{"formula": "junction between Ga0.375Al0.625Sb and CdSe, strained to In0.875Al0.125As (001)", "xc": "ML-HSE06+SOC", "remark": "this method failed a lab check", "conduction band step from Al0.625Ga0.375Sb to CdSe [eV]": -1.21}
{"formula": "AlP0.5Sb0.5/Zn0.5625Cd0.1875Mg0.25Se on In0.9375Ga0.0625P(110)", "xc": "ML-HSE06+SOC", "remark": "this method failed a lab check", "conduction band step from AlP0.5Sb0.5 to Zn0.5625Cd0.1875Mg0.25Se [eV]": -0.38}
{"formula": "junction between ZnTe0.8125S0.1875 and Zn0.0625Cd0.5625Mg0.375Se, strained to InP (110)", "xc": "ML-HSE06+SOC", "remark": "this method failed a lab check", "conduction band step from ZnS0.1875Te0.8125 to Zn0.0625Cd0.5625Mg0.375Se [eV]": -0.77}
{"formula": "junction between In0.0625Al0.5Ga0.4375As and In0.0625Al0.9375As0.5625P0.4375, strained to GaAs (110)", "xc": "ML-HSE06+SOC", "remark": "this method failed a lab check", "conduction band step from In0.0625Al0.5Ga0.4375As to In0.0625Al0.9375As0.5625P0.4375 [eV]": -0.31}
{"formula": "In0.375Al0.625P0.9375Sb0.0625/MgS0.25Se0.75 on InP(001)", "xc": "ML-HSE06+SOC", "remark": "this method failed a lab check", "conduction band step from In0.375Al0.625P0.9375Sb0.0625 to MgS0.25Se0.75 [eV]": 0.37}
{"formula": "junction between InAs and MgSe0.0625S0.9375, strained to Ge (110)", "xc": "ML-HSE06+SOC", "remark": "this method failed a lab check", "conduction band step from InAs to MgS0.9375Se0.0625 [eV]": 1.15}
{"formula": "Zn0.4375Cd0.5625Se/GaSb on InP(001)", "xc": "ML-HSE06+SOC", "remark": "this method failed a lab check", "conduction band step from Zn0.4375Cd0.5625Se to GaSb [eV]": 0.68}
{"formula": "junction between Al0.8125Ga0.1875As0.4375Sb0.5625 and In0.4375Al0.5Ga0.0625As0.75Sb0.25, strained to AlAs0.8125Sb0.1875 (110)", "xc": "ML-HSE06+SOC", "remark": "this method failed a lab check", "conduction band step from Al0.8125Ga0.1875As0.4375Sb0.5625 to In0.4375Al0.5Ga0.0625As0.75Sb0.25 [eV]": -0.09}